| compound | symmetry | system | method | remark | result |
|---|---|---|---|---|---|
| NpO5Rb2Sr | Cmmm, no. 65 | - | ML-r²SCAN shifted to the HSE06 gap | - | photon energy hν at the 1 per micron onset of direct absorption 4.91 eV |
| S3Se4Te9Zr8 | C2, no. 5 | temperature: 300 K | ML-r²SCAN+rVV10 | - | phonon thermal conductivity for a grain size of 100 nm 2.26 W/mK |
| SSbY3 | Pnma, no. 62 | - | ML-r²SCAN+rVV10 | - | 13 component of the elastic stiffness tensor in Voigt notation 45 GPa |
| Er3NTe3 | Pnma, no. 62 | - | ML-HSE | 4f moments left out | magnetic moment 0.000 μB per atom |